Surrogate-model predictions

| Compound | Theory | Work of separation W_sep [J m-2] |
|---|---|---|
| InGaP2(112) [P-4m2] [zincblende (110)] deposited on YPtSb(110) [F-43m] | ML-estimated r²SCAN+rVV10 | 1.27 |